Estimates, from a fitted model

Columns: ML-estimated forbidden gap [electron volts]; ML-estimated enthalpy of formation [eV per atom]; ML-estimated hardness [GPa]; ML-estimated melting temperature [K]; ML-estimated volume per atom [Å^3]
SrTiGe2O7: 3.94 -2.60 6.4 1550 13.24
Sc3Cr0.98Fe0.02O6: 3.34 -3.54 13.6 2552 11.16
K2.94Ag0.06Sb: 1.13 -0.48 0.67 1036 41.7
NaZn0.26Sn1.74O4: 3.70 -1.96 6.4 1594 12.42
BaNaSi3Pd: 0.79 -0.48 5.1 1218 23.2
Li2Hg3Ge2O8: 3.17 -1.43 3.30 1064 13.18
SiO1.9H0.1: 8.42 -3.03 10.5 1288 12.99
Cs3Sb1.94Bi0.06Br9: 2.50 -1.31 0.55 940 38.0
Ba2BeO5: 3.90 -2.36 4.18 1499 14.53
BaEuGeS4: 2.37 -1.71 2.10 1441 26.2
Mg7Cr2SnN10: 2.16 -0.81 10.0 1766 12.17
tetragonal Dy0.53Nd0.47VO4 (I41/amd, no. 141): 3.56 -3.16 6.0 1998 13.93
ScClO4: 5.96 -1.39 2.29 822 14.46
Ag2Pr2Te0.25S0.75Se3 (C2): 1.59 -1.41 1.73 1443 24.8
orthorhombic SbAsSe2.1S0.9 (Pnma, no. 62): 1.38 -0.20 0.66 719 25.2
InS5Sr2Y: 3.00 -1.97 2.98 1565 24.5
SrIBr: 5.54 -2.24 0.466 944 35.2
H1.8Na0.2O: 6.59 -1.15 0.92 401 8.33
SmScS3: 1.98 -2.29 3.45 1750 21.4
Zn0.95Ni0.05SiSb2: 1.03 -0.06 4.93 920 26.8
trigonal SnCu2SiSe4 (P3221, no. 154): 1.63 -0.38 2.68 966 23.0
CuCdInS3: 1.90 -0.66 2.33 1282 22.4
Rb0.96Cs0.04LuS2: 3.98 -2.09 2.26 1889 26.3
EuCd2O5: 2.53 -1.71 5.5 1429 13.66